These calculated values have been blurred a little, so none is exact

* zincblende GaAs (space group No. 216), Ga-on-As antisite paired with a substitutional N impurity at the As site: approximate HSE06 acceptor ionization energy (0/-) 0.35 eV